ML-r²SCAN+D4 predicts that hexagonal Ag2BaF19K2Zn5 [P63/m] has an estimated band gap Eg of 0.16 eV.